compound; symmetry; case; theory; remark; ionization energy [eV]
GaIrO3(100) surface; P21/c, no. 14; -; ML-r2SCAN; -; 4.6
Na2RbF5(100) surface; C2/c, no. 15; -; ML-r2SCAN+U; -; 7.4
BaTh2O5(100) surface; Pnma, no. 62; -; ML-r2SCAN; -; 4.1
Ca2SrTi2O7(001) surface; I4/mmm, no. 139; -; ML-r2SCAN; -; 4.5
sodium selenide(101) surface; P212121, no. 19; -; ML-r2SCAN; -; 3.9
BaCaPd2O6(0001) surface; P-31m, no. 162; -; ML-r2SCAN; -; 2.8
C4H5N3O4S; P21/c; (11-1) surface; ML-r2SCAN+rVV10; -; 6.7
KTb2CuSe4(130) surface; Cmcm, no. 63; -; ML-r2SCAN; 4f levels left out; 4.5
Sr3InN3(0001) surface; P63/m, no. 176; -; ML-r2SCAN+rVV10; -; 3.8
AlPdIO3F4(010) surface; P-1, no. 2; -; ML-r2SCAN; -; 7.2
PbS2O3(010) surface; Pbca, no. 61; -; ML-r2SCAN+U; -; 6.6
HgAs2S4(-311) surface; P1, no. 1; -; ML-r2SCAN+rVV10; -; 5.8
InGa3N4; I-42m; (102) surface; ML-r2SCAN; -; 5.7
Ti2SnO6(110) surface; P42/mnm, no. 136; -; ML-r2SCAN; -; 7.8
Bi3AsSe3(11-1) surface; P21/m, no. 11; -; ML-r2SCAN+rVV10; -; 5.1
AlSb7Te12(100) surface; C2/m, no. 12; -; ML-r2SCAN+rVV10; -; 4.8
CsFeO2(21-31) surface; P63/mcm, no. 193; -; ML-r2SCAN; -; 3.0
Hg2ZnSeS2(110) surface; Cmc21, no. 36; -; ML-r2SCAN; -; 5.9
TlB15As8N8; C2; (100) surface; ML-r2SCAN; -; 4.7
Sr9Ce3PuGe2N14(010) surface; P1, no. 1; -; ML-r2SCAN; -; 2.3
DyZnPO(001) surface; Cc, no. 9; -; ML-r2SCAN; 4f levels left out; 4.8
Ba2NbMoN5(010) surface; Cmc21, no. 36; -; ML-r2SCAN; -; 4.9
Cu2MoO4; Cmc21; (111) surface; ML-r2SCAN+U+rVV10; -; 5.8
CdInCrS4(110) surface; Imma, no. 74; -; ML-r2SCAN+rVV10; -; 5.8